* a-Ta0.73B0.2Al0.07Ox: ML-r2SCAN+rVV10 (remark: a learned potential made the glass) density 6.42 g/cm³
* a-LaTeOx (La:Te = 95:5): ML-r2SCAN+rVV10 (remark: a learned potential made the glass) density 6.17 g/cm³